Estimated by a model fitted to DFT

At the ML-HSE06 level, Mg on Hf's site next to Na on Hf's site in monoclinic HfO2 in P21/c shows an energy lowering upon pairing, Mg_Hf(-2) + Na_Hf(-3) → Mg_Hf–Na_Hf(-5) of -1.1 eV.